Neural-network predictions for known or invented materials

Task: estimate the ML-r²SCAN+U result for Y2Ti6CuRuO15 (space group P21/c) (at 300 K).
Answer: C$_{V}$ 2.78 MJ/(m³ K)

Task: estimate the ML-r²SCAN+rVV10 result for BiSbSe$_{2}$S (space group R3m) (calculated at 300 K).
Answer: C$_{V}$ 1.47 MJ/(m³ K)